Surrogate-model predictions

When cubic NiAl (110) covered by cubic YZn (100) is calculated with ML-r2SCAN+rVV10, the separation work is 2.78 J/m2.
We ran ML-r2SCAN+rVV10 on cubic Si (100) covered by orthorhombic PtGe2 (110) (remark: this method failed a lab check: work of separation) and found that its separation work is 1.9 J/m2.
We ran ML-r2SCAN+rVV10 on TiAl (101) on Ni2Si (101) (remark: this method has passed no lab check, and failed one on pairs that react) and found that its ideal work of separation (W_sep) is 3.79 J/m2.
When P-6m2 TaN(11-20) on Fm-3m Pb(100) is calculated with ML-r2SCAN+rVV10, the separation work is 2.01 J/m2.